{"compound": "Ta1 W4 Zr1", "space_group": "F-43m, No. 216", "method": "ML-r²SCAN", "formation energy per atom [eV per atom]": -0.06}
{"compound": "AlSi4As", "space_group": "P3m1", "method": "ML-r2SCAN+rVV10", "modulus of rigidity [GPa]": 57}
{"compound": "Bi(01-12) deposited on ThP(100)", "method": "ML-r2SCAN+rVV10", "remark": "this method failed a lab check", "work per unit area to separate the interface into two free surfaces [J m⁻²]": 0.96}
{"compound": "Mg2RuIrP2", "space_group": "Ibam", "system": "neutral Ru vacancy, Ru-rich", "method": "ML-r²SCAN", "ΔEf [eV]": 1.37}